Machine-learning estimates, not calculations

ML-estimated r2SCAN+rVV10 run on ZnS(100) (F-43m)/BaTiO3(010) (Amm2) stack finished: interfacial work of separation = 0.71 J m⁻²
ML-estimated r2SCAN+rVV10 run on TiO2(001) (anatase structure)–Li(110) interface (remark: this method failed a lab check: a work of adhesion's change between two substrates) finished: interfacial work of separation = 2.16 J m⁻²
ML-estimated r2SCAN+rVV10 run on Co2MnGe(110) (Fm-3m)/SnSe2(0001) (P-3m1) stack (remark: this method failed a lab check: work of separation) finished: interfacial work of separation = 1.61 J m⁻²
ML-estimated r2SCAN+rVV10 run on TiSe2(0001) (P-3m1)/Bi2Te2S(0001) (R-3m) stack (remark: this method failed a lab check: work of separation) finished: interfacial work of separation = 0.28 J m⁻²
ML-estimated r2SCAN+rVV10 run on BaPdS2(110) (Cmcm)/CoF2(101) (P4_2/mnm) stack finished: interfacial work of separation = 0.62 J m⁻²
ML-estimated r2SCAN+rVV10 run on Pd7Se2(100) (P2_1/c)/Ir(111) (Fm-3m) stack finished: interfacial work of separation = 3.33 J m⁻²
ML-estimated r2SCAN+rVV10 run on RbNdSe2(0001) (R-3m)/Rb2P3(111) (Fmmm) stack finished: interfacial work of separation = 0.3 J m⁻²
ML-estimated r2SCAN+rVV10 run on Rh(111) on TiAl-ended Ti3AlN(001) (antiperovskite structure) (remark: this method has passed no lab check, and failed one on pairs that react) finished: interfacial work of separation = 4.84 J m⁻²
ML-estimated r2SCAN+rVV10 run on Ru5Si3(100) (Pbam)/HoRh(111) (Pm-3m) stack finished: interfacial work of separation = 4.11 J m⁻²
ML-estimated r2SCAN+rVV10 run on Fm-3m Au(111) on P-31c Ti3O(10-10) finished: interfacial work of separation = 3.44 J m⁻²
ML-estimated r2SCAN+rVV10 run on Co2MnSi(110) (Fm-3m)/SrCl2(110) (Fm-3m) stack (remark: this method failed a lab check: work of separation) finished: interfacial work of separation = 0.58 J m⁻²
ML-estimated r2SCAN+rVV10 run on Pm-3m Sc3InN(100) on P4/nmm PaAs2(001) finished: interfacial work of separation = 1.89 J m⁻²
ML-estimated r2SCAN+rVV10 run on R-3 Te4O9(0001) on R-3m KLaTe2(0001) finished: interfacial work of separation = 0.52 J m⁻²
ML-estimated r2SCAN+rVV10 run on Pd2Si(10−11) (Fe2P type)–Ce(111) interface (remark: this method has passed no lab check, and failed one on pairs that react) finished: interfacial work of separation = 3.05 J m⁻²
ML-estimated r2SCAN+rVV10 run on Ti(0001) (P6_3/mmc)/YRh2(100) (Fd-3m) stack finished: interfacial work of separation = 4.43 J m⁻²
ML-estimated r2SCAN+rVV10 run on Cu(001) on TiSi(210) (FeB structure) (remark: this method has passed no lab check, and failed one on pairs that react) finished: interfacial work of separation = 3.18 J m⁻²